The (101) facet of tetragonal YAuGa6 (P4/mmm) was studied in ML-DFT (r2SCAN), where its surface energy σ equals 0.8 J/m².
Within an ML model of the study of a defect (r2SCAN, against HSE06's band edges), a B-on-Se substitution in monoclinic Cu2MgSiSe3S (Cm) (remark: further charges may be stable) is found to have a defect formation energy (DFE) with E_F at the center of the band gap, under defect-favoring growth conditions of 2.6 eV.
The (120) surface of MgCl2·H2O (Pnma) (from the bulk band edges) was studied in ML-hybrid DFT (HSE06), where its VBM depth below vacuum equals 8.6 eV.
LiIn3SeS3 (P-1) was studied in ML-r2SCAN+D4, where its bulk modulus equals 33 GPa.
Mg0.25Zn0.75O/In0.1875Al0.5625Ga0.25N on ZnO(10−10) was studied in ML-HSE06+SOC (remark: this method failed a lab check), where its valence band offset of Mg0.25Zn0.75O with respect to In0.1875Al0.5625Ga0.25N equals 0.0 eV.
Within ML-r2SCAN+rVV10, a-In0.78Zn0.1Sn0.08W0.04O1.55 (remark: a learned potential made the glass) is found to have a ΔE_f of -1.8 eV/atom.
The (331) facet of cubic Ag2HfMg (Fm-3m) was studied in ML-DFT (r2SCAN), where its E_vac − E_F equals 4.0 eV.
Within ML-DFT (r2SCAN), the hafnium silicate–largely disordered Cu3Al interface (remark: a learned potential made the glass; this method failed a lab check) is found to have a Φ_m,eff of 4.2 eV.
osmium (0001)/1L-SnS2 was studied in ML-r2SCAN+rVV10 with HSE06 band edges (remark: this method failed a lab check), where its n-type Schottky barrier height equals 0.8 eV.
monoclinic Ga5Ge2 (P2_1/c) was studied in ML-DFT (PBEsol), where its E_form equals 0.0 eV/atom.
monolayer HfSe2 on Os(0001) was studied in ML-r2SCAN+rVV10, where its unrelaxed work of separation W_sep equals 1.2 J/m².
trigonal CrTiSbO6 (P-31c) was studied in ML-r2SCAN+U, where its effective mass of electrons equals 1.9 mₑ.
A C-on-S substitution in orthorhombic PS (Pbcn) (under the most favorable growth conditions for the defect) was studied in ML-r2SCAN+rVV10 with HSE06 band edges (remark: further charges may be stable), where its formation energy with the Fermi level at midgap equals 2.6 eV.
Hf2SnO6 (P6222) was studied in ML-DFT (r2SCAN), where its static dielectric constant ε_0 equals 17.
Within ML-DFT (r2SCAN), a-SiAlOxNy (Si:Al = 67:33, O:N = 28:72) (remark: a learned potential made the glass) is found to have a DC dielectric constant of 9.
Within ML-DFT (r2SCAN), triclinic Ca2ZnNi3As3PO16 (P-1) is found to have an effective mass of electrons of 0.5 mₑ.
Within ML-DFT (r2SCAN), an isolated Sn impurity in face-centered cubic metallic silver is found to have a solution energy E_sol (elemental solute reference) of 0.0 eV.
Within ML-r2SCAN, quasi-harmonic to first order, Sc2RhO3N (Cmcm) is found to have an α_V/3 at 300 K (r2SCAN) of 6 ppm/°C.
the Ge0.96875Si0.03125–Ge0.5625Si0.4375 heterointerface, (110) orientation, at the in-plane lattice constant of Si was studied in ML-HSE06+SOC (remark: this method failed a lab check), where its valence band offset of Si0.03125Ge0.96875 with respect to Si0.4375Ge0.5625 equals 0.4 eV.
Within ML-DD-RSH-CAM, the O vacancy in orthorhombic LuYO3 (Pnma) (remark: further charges may be stable) is found to have a (0/−1) charge transition level above the VBM of 6.4 eV.
Within ML-r2SCAN+rVV10 with HSE06 band edges, R-3m Bi2Te2S(0001) on P-3m1 TiS2(0001) is found to have a valence band offset of Bi2Te2S with respect to TiS2 of 0.2 eV.
Within ML-r2SCAN+rVV10, a-Ga0.28As0.34Se0.06S0.32 (remark: a learned potential made the glass) is found to have a ΔE_f of -0.4 eV/atom.
Within ML-r2SCAN with HSE06 band edges, Al on Ge's site in Sn3GeO8 (Immm) (remark: further charges may be stable) is found to have a (0/−1) charge transition level above the VBM of 0.9 eV.